Formula	Theory	Remark	Schottky barrier to the conduction band [eV]
MoB on a GaN(0001̄) substrate	ML-r2SCAN with HSE06 band edges	this method failed a lab check	0.36